Estimated by a model fitted to DFT

Compound & Theory & Remark & Result \\
\hline
TaN(10-11) [P-62m]/tetragonal Ti5Te4(110) stack & ML-estimated r2SCAN+rVV10 & - & work of separation per unit area 1.4 J/m² \\
P4mm PbTiO3(100) on Pa-3 RuS2(100) & ML-estimated r2SCAN+rVV10 & - & work of separation per unit area 1.1 J/m² \\
cubic MgPd(111)/cubic ZnS(111)B stack & ML-estimated r2SCAN+rVV10 & this method failed a lab check: work of separation & work of separation per unit area 1.7 J/m² \\
ZnF2(110) with a K(110) overlayer & ML-estimated r2SCAN+rVV10 & this method failed a lab check: a work of adhesion's change between two substrates & interface separation energy 0.8 J/m² \\
P-6m2 WC(11-20) on Pm-3m NbRh3(100) & ML-estimated r2SCAN+rVV10 & - & work of separation per unit area 4.8 J/m² \\
F-43m GaSb(110) on Pnma YF3(010) & ML-estimated r2SCAN+rVV10 & - & work of separation per unit area 0.3 J/m² \\
Zn(0001) on SiO2(111) (α-cristobalite structure) & ML-estimated r2SCAN+rVV10 & this method failed a lab check: a work of adhesion's change between two substrates & interface separation energy 0.3 J/m² \\
bcc Cr(110)/vacancy-ordered double perovskite Cs2ZrCl6(110) stack & ML-estimated r2SCAN+rVV10 & this method failed a lab check: work of separation & work of separation per unit area 0.8 J/m² \\
Pnma TlF3(101) on I41/a SrWO4(112) & ML-estimated r2SCAN+rVV10 & - & work of separation per unit area 1.4 J/m² \\
Im-3m Na(100) on Fd-3m ZnRh2O4(100) & ML-estimated r2SCAN+rVV10 & this method failed a lab check: work of separation & work of separation per unit area 2.8 J/m² \\
cubic ZnSe2(100)/cubic KZnF3(100) stack & ML-estimated r2SCAN+rVV10 & - & work of separation per unit area 0.4 J/m² \\
tetragonal CuInS2(110)/cubic LaAlO3(110) stack & ML-estimated r2SCAN+rVV10 & - & work of separation per unit area 1.3 J/m² \\
cubic NbN(100)/hexagonal BaAgP(10-10) stack & ML-estimated r2SCAN+rVV10 & this method failed a lab check: work of separation & work of separation per unit area 0.9 J/m² \\
Pnma Cr3C2(001) on Pbcn W2C(010) & ML-estimated r2SCAN+rVV10 & - & work of separation per unit area 5.4 J/m² \\
cubic SrTiO3(110)/cubic CoAl2O4(100) stack & ML-estimated r2SCAN+rVV10 & - & work of separation per unit area 2.5 J/m² \\
antifluorite Ir2P(111)/cubic ZnSe(110) stack & ML-estimated r2SCAN+rVV10 & this method failed a lab check: work of separation & work of separation per unit area 1.3 J/m² \\